Machine-learning estimates, not calculations

| crystal | method | remark | work of separation [J/m²] |
|---|---|---|---|
| Si3Ge(112) [P-4m2] [diamond structure (110)] covered by ZnGeAs2(110) [I-42d] | estimated r2SCAN+rVV10 | - | 2.45 |
| BaMg2Bi2(0001) [P-3m1] covered by Na3P(0001) [P63/mmc] | estimated r2SCAN+rVV10 | - | 1.27 |
| TaIr3(110) [Pm-3m] covered by TiW(110) [Fd-3m] [bcc (110)] | estimated r2SCAN+rVV10 | - | 5.83 |
| I41/amd BaCu2O2(001) on P4/nmm AgLaOS(102) | estimated r2SCAN+rVV10 | - | 1.34 |
| InAs(110) [F-43m] covered by In(101) [I4/mmm] | estimated r2SCAN+rVV10 | this method failed a lab check: work of separation | 0.71 |
| Fm-3m Rh(110) on P-4m2 InGaSb2(100) [zincblende (110)] | estimated r2SCAN+rVV10 | this method failed a lab check: work of separation | 3.3 |
| Cr(111) [Im-3m] covered by LaRu2(111) [Fd-3m] | estimated r2SCAN+rVV10 | - | 3.36 |
| F-43m InAs(111)A on R-3m GeSb2Te4(0001) | estimated r2SCAN+rVV10 | - | 0.37 |
| Pb(111)/SnO2(100) | estimated r2SCAN+rVV10 | this method failed a lab check: a work of adhesion's change between two substrates | 0.68 |
| Zr(0001) on WO3(001) (monoclinic tungsten trioxide structure) | estimated r2SCAN+rVV10 | this method failed a lab check: a work of adhesion's change between two substrates | 3.44 |
| InPS4(100) [I-4] covered by HfH2(101) [I4/mmm] | estimated r2SCAN+rVV10 | this method failed a lab check: work of separation | 1.05 |
| Zr(10-11) [P63/mmc] covered by Co2Al9(101) [P21/c] | estimated r2SCAN+rVV10 | - | 3.61 |
| V2B3(010) [Cmcm] covered by Co2Si(001) [Pnma] | estimated r2SCAN+rVV10 | - | 4.86 |
| Ge3N4(10-10) [P31c] covered by AlInAs2(112) [P-4m2] [zincblende (110)] | estimated r2SCAN+rVV10 | - | 1.92 |
| ThO2(111) [Fm-3m] covered by K2S(111) [Fm-3m] | estimated r2SCAN+rVV10 | - | 0.26 |
| Fm-3m TaN(100) on Fm-3m ScSb(100) | estimated r2SCAN+rVV10 | - | 1.28 |
| Ba5Sb4(201) [Cmce] covered by HoHg(111) [Pm-3m] | estimated r2SCAN+rVV10 | this method failed a lab check: work of separation | 1.54 |
| LaS(100) [Fm-3m] covered by NbN(10-12) [P-6m2] | estimated r2SCAN+rVV10 | - | 2.72 |
| P21/m Pt6Si5(001) on P42/mmc PtS(110) | estimated r2SCAN+rVV10 | this method failed a lab check: work of separation | 2.36 |
| Cmcm ZrSi2(010) on Fd-3m LaNi2(100) | estimated r2SCAN+rVV10 | - | 4.01 |
| Bi2O3(010) [P21/c] covered by LaS(100) [Fm-3m] | estimated r2SCAN+rVV10 | this method failed a lab check: work of separation | 0.84 |
| Pt(111) [Fm-3m] covered by CaAg(001) [Cmcm] | estimated r2SCAN+rVV10 | - | 3.3 |
| P63/mmc Co(10-10) on Ccce AuSn4(110) | estimated r2SCAN+rVV10 | - | 2.74 |
| I4/mcm Mo2B(001) on P63mc MgTe(11-20) | estimated r2SCAN+rVV10 | this method failed a lab check: work of separation | 1.71 |
| Ba(110)/ZnWO4(010) | estimated r2SCAN+rVV10 | this method failed a lab check: a work of adhesion's change between two substrates | 1.45 |
| Pm-3m HoMg(100) on P-6m2 MoC(11-20) | estimated r2SCAN+rVV10 | - | 3.53 |
| LaFeO3(100) [Pnma] covered by ZnS(110) [F-43m] | estimated r2SCAN+rVV10 | - | 1.24 |
| MnF2(100) [P42/mnm] covered by NiSb(0001) [P63/mmc] | estimated r2SCAN+rVV10 | this method failed a lab check: work of separation | 0.86 |
| ZrB2(10-11) [P6/mmm] covered by ZrGe(010) [Pnma] | estimated r2SCAN+rVV10 | - | 2.89 |
| C2/m CoGe(001) on P-3m1 Co2AlSi2(01-11) | estimated r2SCAN+rVV10 | - | 4.24 |
| Zr2Si(101) [I4/mcm] covered by TaN(10-10) [P-62m] | estimated r2SCAN+rVV10 | - | 3.96 |
| AlF3(01-12) [R-3c] covered by Nb2GaC(0001) [P63/mmc] | estimated r2SCAN+rVV10 | this method failed a lab check: work of separation | 0.9 |